I-43d Y2C3(100) on F-43m BeS(110)
functional: ML-r2SCAN+rVV10
remark: this method failed a lab check
work of interfacial separation: 1.02 J m-2